Estimated by a model fitted to DFT

{"compound": "Ga(111)/Al(111) junction", "method": "estimated r2SCAN+rVV10", "separation work [J/m²]": 1.59}
{"compound": "HfB2(10-11)/Sn(101) junction", "method": "estimated r2SCAN+rVV10", "separation work [J/m²]": 2.04}
{"compound": "hexagonal NbN(10-10)/cubic C(111) junction", "method": "estimated r2SCAN+rVV10", "remark": "this method failed a lab check: work of separation", "separation work [J/m²]": 3.63}
{"compound": "PbO(001) covered by Cu3Au(111)", "method": "estimated r2SCAN+rVV10", "remark": "this method failed a lab check: a work of adhesion's change between two substrates", "ideal work of separation (W_sep) [J/m²]": 0.87}
{"compound": "SrMoO3(110) covered by CoAl(110)", "method": "estimated r2SCAN+rVV10", "remark": "this method has passed no lab check, and failed one on pairs that react", "ideal work of separation (W_sep) [J/m²]": 1.92}
{"compound": "Al(111)/MoGe2(001) junction", "method": "estimated r2SCAN+rVV10", "separation work [J/m²]": 3.08}
{"compound": "ZrGe(110)/MgS(100) junction", "method": "estimated r2SCAN+rVV10", "remark": "this method failed a lab check: work of separation", "separation work [J/m²]": 0.68}
{"compound": "hexagonal NbN(10-10)/TiSi2(111) (Fddd) junction", "method": "estimated r2SCAN+rVV10", "separation work [J/m²]": 1.65}
{"compound": "BaAgSb(10-12)/MgV2O6(001) junction", "method": "estimated r2SCAN+rVV10", "separation work [J/m²]": 1.08}
{"compound": "TiAl3(112)/Nb2C(100) junction", "method": "estimated r2SCAN+rVV10", "separation work [J/m²]": 3.32}
{"compound": "tetragonal YSi2(001)/LaInO3(100) junction", "method": "estimated r2SCAN+rVV10", "remark": "this method failed a lab check: work of separation", "separation work [J/m²]": 1.52}
{"compound": "Zr3Te(110)/Pt(110) junction", "method": "estimated r2SCAN+rVV10", "separation work [J/m²]": 6.52}
{"compound": "Ba4As2O(001)/monoclinic BiVO4(010) junction", "method": "estimated r2SCAN+rVV10", "separation work [J/m²]": 1.05}
{"compound": "LaSn3(100)/MoB(001) junction", "method": "estimated r2SCAN+rVV10", "separation work [J/m²]": 2.4}
{"compound": "Co2FeAl(110)/MoB(001) junction", "method": "estimated r2SCAN+rVV10", "separation work [J/m²]": 5.07}
{"compound": "CeO2(110)/CuGaS2(101) junction", "method": "estimated r2SCAN+rVV10", "separation work [J/m²]": 0.84}
{"compound": "HfSe2(0001)/Ge4As2Te7(0001) junction", "method": "estimated r2SCAN+rVV10", "separation work [J/m²]": 0.27}
{"compound": "ZrW2(110)/AgI(110) junction", "method": "estimated r2SCAN+rVV10", "remark": "this method failed a lab check: work of separation", "separation work [J/m²]": 1.98}
{"compound": "YSi(010)/GaP(110) junction", "method": "estimated r2SCAN+rVV10", "remark": "this method failed a lab check: work of separation", "separation work [J/m²]": 1.52}
{"compound": "PbF2(111)/AlSb(110) junction", "method": "estimated r2SCAN+rVV10", "separation work [J/m²]": 0.97}
{"compound": "PtSb(10-10)/In(101) junction", "method": "estimated r2SCAN+rVV10", "separation work [J/m²]": 1.29}
{"compound": "Ti5Se4(110)/Cr3C2(001) junction", "method": "estimated r2SCAN+rVV10", "separation work [J/m²]": 2.28}
{"compound": "Na(100)/ZrRh3(100) junction", "method": "estimated r2SCAN+rVV10", "separation work [J/m²]": 1.54}
{"compound": "Ag3Sn(100)/MnTiO3(0001) junction", "method": "estimated r2SCAN+rVV10", "remark": "this method failed a lab check: work of separation", "separation work [J/m²]": 0.92}